# Approximate values from a learned model

According to ML-DFT (r2SCAN), SrCaGa2 (Cmcm) has a formation energy of -0.47 eV per atom.